| crystal | symmetry | system | theory | remark | result |
|---|---|---|---|---|---|
| K2SiSeSO4 | P-4m2 | - | ML-DFT (r2SCAN) | - | specific heat at constant volume at 298 K 0.619 kJ/(kg K) |
| Sc4V7In2Bi2P4 | P3m1 | - | ML-r2SCAN+rVV10 | - | reflectance at a wavelength of 550 nm 50.4 % |
| LiP2F11 | I4/mcm | - | ML-hybrid DFT (HSE06) | - | bandgap calculated with spin–orbit coupling (SOC) 9.09 eV |
| Fm-3m Pt(110) contact on I-42d CdSnP2(100) | - | - | ML-r2SCAN+rVV10 with HSE06 band edges | this method failed a lab check | p-type Schottky barrier 0.71 eV |
| Ag(111) on Nb2C(01−11) (anti-CdI2 structure) | - | - | ML-r2SCAN+rVV10 | this method failed a lab check | contact angle (CA) 15 deg |
| Mg2In2Si3Pb2O13 | P1 | - | ML-DFT (r2SCAN) | - | DFT+SOC formation energy -2.42 eV atom⁻¹ |
| Y3Pd3Zn2 | Cmcm | - | ML-DFT (r2SCAN) | - | ε″ (interband, 5 eV) 5.63 |
| B6O2F4 | P2_1/c | - | ML-r2SCAN+rVV10 | - | predicted smallest valence-to-conduction band separation at the same k-point 3.22 eV |
| Rh3Te | Cmcm | - | ML-r2SCAN-L | - | density of states at the Fermi energy 0.83 per eV per atom |
| Sc2TiRu2 | Cmmm | - | ML-DFT (r2SCAN) | - | ε″ (interband, 1.25 eV) 21.1 |
| Sr6InGe2Te3 | C2/m | - | ML-r2SCAN+rVV10 | - | ε″ (interband, 5 eV) 6.43 |
| BiAlTeO6 | P-31c | - | ML-r2SCAN shifted to the HSE06 gap with spin–orbit coupling | - | refractive index perpendicular to the c axis at 589 nm 2.16 |
| ZnAl2Te3Se | P1 | - | ML-r2SCAN with spin–orbit coupling | - | α (VB spin splitting) 0.1830 eV Å |
| potassium chromate(V) | Fmm2 | - | ML-r2SCAN+U and HSE06 | - | optical reflectivity at photon energies below Eg 0.0581 |
| Ti2Sn2PN3 | P4/mmm | - | ML-DFT (r2SCAN) | - | elastic constant C33 148 GPa |
| NaPaSe2S | Cmcm | - | ML-r2SCAN+rVV10 | - | predicted smallest valence-to-conduction band separation at the same k-point 1.22 eV |
| Zr8Ga27Co2Ir2 | Im-3m | - | ML-DFT (r2SCAN) | - | maximum local spin magnetic moment μ_spin within a sphere 0.55 μB |
| MgZn4SiTe4Se3 | Amm2 | - | ML-r2SCAN and r2SCAN+rVV10 | - | vibrational part of the static dielectric constant 2.66 |
| BaAgP | P63/mmc | at 300 K | ML-DFT (r2SCAN) | - | κ_lat (c axis) 3.49 W/m·K |
| La2PtAs2 | C2/m | - | ML-DFT (r2SCAN) | - | lowest bare plasma energy over all polarisations 1.02 eV |
| HfSn3O8 | P1 | - | ML-DFT (r2SCAN) | - | optical reflectivity at photon energies below Eg 0.121 |
| ZrNi2Rh | I-4 | - | ML-DFT (r2SCAN) | - | abs. cross section per particle volume (small sphere in water, 400–700 nm) 9.1 μm²/μm³ |
| Y2In3Si | Pmm2 | - | ML-DFT (r2SCAN) | - | abs. cross section per particle volume (small sphere in water, 400–700 nm) 13.8 μm²/μm³ |
| MgCd2ZnTe4 | I-4 | at 300 K | ML-r2SCAN+rVV10 | - | median mean free path of heat-carrying phonons 171 nm |